| Formula | Theory | Remark | Static dielectric constant ε_0 |
|---|---|---|---|
| amorphous Si90B10 oxynitride with 50% N | ML-r²SCAN | a learned potential made the glass | 5.88 |
| glassy Ge16Sb30Se54 | ML-r²SCAN | a learned potential made the glass | 21.6 |
| glassy ZnO-In2O3-K2O (18.9 mol% In2O3 and 16.2 mol% K2O, balance ZnO) | ML-r²SCAN | a learned potential made the glass | 12.0 |
| amorphous Zn47In38Ga15 oxide | ML-r²SCAN | a learned potential made the glass | 14.1 |